crystal; space group; case; functional; remark; (0/1+) donor level above the valence band [eV]
ZrMgN2; R-3m; point defect H_i; ML-DFT-HSE06; further charges may be stable; 2.03
PbS2O5; Pbcn; point defect Va_O; ML-DFT-HSE06; further charges may be stable; 1.87
Sn2InY3Se8; C2/m; point defect F_Se; ML-r²SCAN+rVV10 with HSE06 band edges; further charges may be stable; 0.95
GaSr2BaO4F; I4/mcm; point defect Cl_O; ML-DFT-HSE06; further charges may be stable; 4.87
Li4TaNb3O12; R3; Fe on Nb's site; ML-r²SCAN with HSE06 band edges; further charges may be stable; 1.51
Sn2ZnBeAs4; I-4; point defect Ti_Be; ML-DD-RSH-CAM; further charges may be stable; 0.74
CdAsP; C2; Te on Cd's site; ML-DFT-HSE06; further charges may be stable; 0.69
AlGa7As8; F-43m; point defect As_Al; ML-r²SCAN with HSE06 band edges; further charges may be stable; 0.88
TiS2; P-3m1; point defect N_S; ML-DFT-HSE06; further charges may be stable; 0.06
SnTi2CaO6; Pmc2_1; point defect Zn_Ti; ML-DFT-HSE06; further charges may be stable; 0.26
ZrSiO4; I41/amd; N on O's site; ML-DFT-r2SCAN; further charges may be stable; 1.23
In2HgCu2S5; Cm; point defect La_Hg; ML-r²SCAN with HSE06 band edges; further charges may be stable; 0.72
SnTaBa2AsO8; Cmc2_1; point defect As_Ba; ML-DD-RSH-CAM; further charges may be stable; 3.49
Mg5TeSe2S2; I-4m2; S vacancy; ML-r²SCAN+rVV10 with HSE06 band edges; further charges may be stable; 1.40
Sr2Bi2O7; Imma; Te on Bi's site; ML-DFT-HSE06; further charges may be stable; 1.68
Mg4As6N12S; I-43m; S on Mg's site; ML-r²SCAN with HSE06 band edges; further charges may be stable; 1.54